Estimated by a model fitted to DFT

| formula | space group | case | theory | result |
|---|---|---|---|---|
| wurtzite GaN | - | I_N substitutional defect immediately neighbouring the V_N defect | ML-estimated HSE06 | binding energy associated with I_N(0) + v_N(+1) → I_N–v_N(+1) 1.64 eV |
| monoclinic HfO2 | P21/c | Sr occupying one Hf site and the B-on-Hf substitution on neighbouring sites | ML-estimated HSE06 | binding energy (positive if they attract) (B_Hf(-1) + Sr_Hf(-2) → B_Hf–Sr_Hf(-3)) 0.58 eV |